{"formula": "C3H11Br3GaNSi", "sg": "P2_1/c", "xc": "ML-r²SCAN with spin–orbit coupling", "valence spin splitting [meV]": 0.00}